Estimates, from a fitted model

# ML-estimated volume per atom [Å³]; ML-estimated total thermal conductivity [W/(m K)]; ML-estimated linear coefficient of thermal expansion [10⁻⁶/K]; ML-estimated bulk modulus B [GPa]
C$_{9}$H$_{7}$BrN$_{2}$S$_{2}$ is 12.3, 2.34, 28.3, 10
C$_{5}$H$_{4}$ON$_{4}$BrCl is 12.7, 1.90, 29.1, 10
Al$_{3}$ZrEr$_{3}$S$_{11}$ is 21, 0.95, 10.2, 74
Ru$_{2}$Cd$_{2}$Sm$_{3}$ is 23, 12.7, 12.7, 76
PWNCl$_{6}$O is 25, 1.07, 27.8, 11
Ba4Ti2PdO10 is 15.0, 1.50, 11.7, 100
HoCo0.9Ni0.1Si (Pnma, #62) is 16.7, 3.94, 10.8, 120
yttrium difluoride (YF$_{2}$) (Fm$\bar{3}$m) is 14.5, 13.8, 13.9, 90